Surrogate-model predictions

{"formula": "rutile SnO2", "sg": "P42/mnm", "case": "Br_O-V_O pair", "xc": "estimated HSE06", "remark": "shallow levels aren't counted", "distance of the +3/+1 level below the conduction band [eV]": 0.82}
{"formula": "monoclinic HfO2", "case": "interstitial Mn in the first coordination shell of Zr at a site normally held by Hf", "xc": "ML-predicted HSE06", "remark": "shallow levels aren't counted", "+4/+3 thermodynamic level below the CBM [eV]": 4.24}
{"formula": "β-Si3N4", "case": "complex of Hf on the Si site and a N vacancy", "xc": "ML-HSE06", "remark": "shallow levels aren't counted", "depth of the -1/-2 level below the CBM [eV]": 1.44}
{"formula": "rock-salt MgO", "case": "As on the Mg sublattice with the Mn interstitial as its nearest neighbour", "xc": "ML-HSE06", "remark": "shallow levels aren't counted", "depth of the +1/0 level below the CBM [eV]": 2.28}
{"formula": "hexagonal La2O3", "case": "Nb-on-La substitution paired with substitutional Hf on the La site at nearest-neighbour distance", "xc": "estimated HSE06", "remark": "shallow levels aren't counted", "+2/+1 transition level relative to the CBM (downward) [eV]": 1.52}
{"formula": "4H-SiC", "case": "In_Si-Zn_C pair", "xc": "ML-estimated HSE06", "remark": "shallow levels aren't counted", "ε(-2/-3) measured down from the conduction band edge [eV]": 0.39}
{"formula": "β-Ga2O3", "sg": "C2/m", "case": "1NN complex of the O monovacancy with C at an interstitial site", "xc": "ML-HSE06", "remark": "shallow levels aren't counted", "+4/+3 transition level relative to the CBM (downward) [eV]": 2.51}
{"formula": "monoclinic ZrO2", "sg": "P21/c", "case": "Ag on the Zr site paired with substitutional Sn on the Zr sublattice", "xc": "estimated HSE06", "remark": "shallow levels aren't counted", "charge transition level (-2/-3) below the conduction band minimum [eV]": 3.26}
{"formula": "rutile GeO2", "case": "F_O-Mg_Ge pair", "xc": "surrogate HSE06", "remark": "shallow levels aren't counted", "distance of the 0/-1 level below the conduction band [eV]": 2.87}
{"formula": "wurtzite GaN", "sg": "P63mc", "case": "first-neighbour pair formed by a vacant Ga site and one Br atom in place of a host N atom", "xc": "estimated HSE06", "remark": "shallow levels aren't counted", "charge transition level (+2/+1) below the conduction band minimum [eV]": 2.69}
{"formula": "diamond cubic Si", "sg": "Fd-3m", "case": "1NN complex of an interstitial Fe atom with the Cu_i defect", "xc": "estimated HSE06", "remark": "shallow levels aren't counted", "energy of the +2/+1 transition below the conduction band bottom [eV]": 0.85}
{"formula": "zinc-blende InP", "sg": "F-43m", "case": "C_In-Ga_P pair", "xc": "ML-HSE06", "remark": "shallow levels aren't counted", "transition level below conduction band (+2/+1) [eV]": 1.01}
{"formula": "alpha-quartz SiO2", "sg": "P3221", "case": "arsenic replacing an oxygen atom paired with strontium replacing a silicon atom", "xc": "ML-HSE06", "remark": "shallow levels aren't counted", "CBM-referenced depth of ε(-1/-2) [eV]": 2.01}
{"formula": "α-Al2O3", "case": "F on the O sublattice as a nearest neighbour of a single Cl interstitial", "xc": "ML-estimated HSE06", "remark": "shallow levels aren't counted", "CBM-referenced depth of ε(+2/+1) [eV]": 5.34}